Approximate values from a learned model for known or invented materials.

* Ca2Na3ReS6 (Imm2): ML-r²SCAN average electron effective mass 2.8 m0
* O6SnV2 (P-31m): ML-HSE06 estimated E_g 1.56 eV
* Fe-Y-Co metallic glass (15 at.% Y and 12 at.% Co, balance Fe): ML-r²SCAN (remark: a learned potential made the glass) mass density (ρ) 6.94 g cm⁻³
* C20H22Cl2F2O2 (P-1): ML-HSE06 estimated E_g 4.32 eV
* HfMgN2 (I4_1/amd), Mn dopant on a Hf site: an ML model of the study of a defect (r2SCAN, against HSE06's band edges) (remark: further charges may be stable) mid-gap defect formation energy in the most favourable chemical-potential limit 1.38 eV
* amorphous Te90Nb10 oxide: ML-r²SCAN (remark: a learned potential made the glass) ε(0) 25.5
* Li6O7Sn2 (C2/c), (1 1 0) surface plane: ML-r²SCAN surface energy 0.89 J/m2
* Ga0.125In0.875P–In0.25Al0.5625Ga0.1875As0.375Sb0.625 heterointerface, coherently strained to (001)-oriented InP: ML-HSE06 + SOC (remark: this method failed a lab check) VBM of In0.875Ga0.125P relative to In0.25Al0.5625Ga0.1875As0.375Sb0.625 -0.80 eV
* Ag2BiCl12LuSbTl (P1): ML-r2SCAN+rVV10 average electron effective mass 1.96 m0
* crystalline CaWN2–amorphous ZrO2 interface: ML-r²SCAN (remark: a learned potential made the glass) unrelaxed work of adhesion 2.58 J/m2
* Bi2Hf6P (P-62m): ML-r²SCAN ΔH_f -0.48 eV per atom
* Sb–BP(001) interface: ML-r²SCAN interface energy 0.99 J/m2
* R-3m Ba3P2O8(0001) with a F-43m BeS(110) overlayer: ML-r2SCAN+rVV10 with HSE06 band edges VBM of BeS relative to Ba3P2O8 -1.78 eV
* F-43m BP(111)A with a P6_3/mmc MnTe(0001) overlayer, coincidence cell 2: ML-r2SCAN+rVV10 with HSE06 band edges VBM of MnTe relative to BP 0.78 eV
* Cd(0001) on BeAl2O4(100) (olivine structure): ML-r2SCAN+rVV10 (remark: this method failed a lab check) work of interfacial separation per unit area 1.15 J/m2
* Ac2SY3 (P-3m1): ML-r2SCAN+rVV10 bulk elastic modulus 41.7 GPa
* FGe2InSe6 (R3), temperature: 300: ML-r2SCAN+rVV10 κ_L (avg., isotopically pure, 300 K, r2SCAN-BTE) 1.73 W/(m K)
* Al2HgO4 (P-1): ML-r²SCAN bulk elastic modulus 125 GPa
* pabstite (BaO9Si3Sn): ML-r2SCANh low-frequency dielectric constant 7.3
* crystalline Hf3MoC4–amorphous SiO2 interface: ML-r²SCAN (remark: a learned potential made the glass; this method failed a lab check) effective metal work function 3.92 eV
* carbon (P6_3/mmc), iron dissolved at low concentration: ML-r2SCAN+rVV10 enthalpy of solution from the pure element 5.31 eV
* calcium monoaluminate (P2): ML-r²SCAN hole effective mass 6.0 m0
* HgNaO4V (Fdd2), (1 1 3) surface plane: ML-r²SCAN surface energy 0.48 J/m2
* PbHf0.25Ti0.75O3/Ba0.5Sr0.5Hf0.25Sn0.75O3 on AgNbO3(001): an ML model of a dielectric-dependent hybrid + SOC (remark: this method failed a lab check) CBM of Ba0.5Sr0.5Hf0.25Sn0.75O3 relative to PbHf0.25Ti0.75O3 1.25 eV
* AlCl6Tm (Cmmm): ML-r2SCAN+rVV10 ΔH_f -2.23 eV per atom
* hafnium tetraboride (P4/mbm), (4 0 1) surface plane: ML-r2SCAN+rVV10 surface energy 2.07 J/m2
* film of Fm-3m LuS(100) on P6_3/mcm Ta5N6(0001): ML-r2SCAN+rVV10 (remark: this method failed a lab check) interface separation energy 2.16 J/m2
* AcLaZn6 (P4mm): ML-r²SCAN ΔH_f -0.31 eV per atom
* film of R-3m Bi(0001) on Fm-3m KF(100), coincidence cell 2: ML-r2SCAN+rVV10 (remark: this method failed a lab check) interface separation energy 0.17 J/m2
* CuMn2NiSe4 (I-42m): ML-HSE06 estimated E_g 0.00 eV
* Sr2UBeZnO7 (P-1): ML-r²SCAN bulk elastic modulus 109 GPa
* K2UNpS4 (P2/m): ML-r2SCAN+rVV10 ΔH_f -1.87 eV per atom